| Formula | Theory | Remark | Estimated Tauc gap [eV] |
|---|---|---|---|
| a-Ag–Te–Se (16 at.% Ag, 45 at.% Te and 39 at.% Se) | ML-r²SCAN with HSE06's shift | a learned potential made the glass; this method failed a lab check | 0.4 |
| amorphous As3La58Si39 | ML-r²SCAN with HSE06's shift | a learned potential made the glass; this method failed a lab check | 2.2 |